Estimates for ideal, clean interfaces

We ran ML-estimated r2SCAN+rVV10 on TiAl(101)/Zr-terminated 211 MAX-type Zr₂SnC(0001) (remark: this method has passed no lab check, and failed one on pairs that react) and found that its work of separation is 3.63 J/m². We ran ML-estimated r2SCAN+rVV10 on a film of B2 NdHg(111) on orthorhombic RuGa₂(001) (remark: this method failed a lab check: work of separation) and found that its work of separation is 2.36 J/m². When a film of orthorhombic Ru₅Si₃(010) on hexagonal NbSe₂(0001) is calculated with ML-estimated r2SCAN+rVV10, the work of separation is 1.52 J/m². We ran ML-estimated r2SCAN+rVV10 on a film of TiO₂(100) (P4₂/mnm) on NaCl-type KH(110) and found that its work of separation is 0.48 J/m². When a film of B2 SmRh(110) on cubic Laves phase LuIr₂(110) is calculated with ML-estimated r2SCAN+rVV10, the work of separation is 3.63 J/m². We ran ML-estimated r2SCAN+rVV10 on a film of orthorhombic Sr₂PdO₃(001) on cubic AlP(111)A and found that its work of separation is 1.6 J/m². We ran ML-estimated r2SCAN+rVV10 on TiN(001)/matlockite-type LaOBr(001) (remark: this method failed a lab check: a work of adhesion's change between two substrates) and found that its work of separation is 0.43 J/m². We ran ML-estimated r2SCAN+rVV10 on a film of tetragonal WSi₂(110) on antifluorite Ir₂P(100) and found that its work of separation is 5.24 J/m². We ran ML-estimated r2SCAN+rVV10 on a film of monoclinic BaBiO₃(001) on hexagonal AlN(0001)B and found that its work of separation is 2.44 J/m². We ran ML-estimated r2SCAN+rVV10 on Pm-3m ScRh3(100) on Pa-3 PdAs2(100) and found that its work of separation is 3.37 J/m². When a film of orthorhombic Ta₅B₆(111) on hexagonal C(0001) is calculated with ML-estimated r2SCAN+rVV10, the work of separation is 0.61 J/m². When R-3m MgB9N(0001) on Pnma K2SO4(100) is calculated with ML-estimated r2SCAN+rVV10, the work of separation is 0.91 J/m².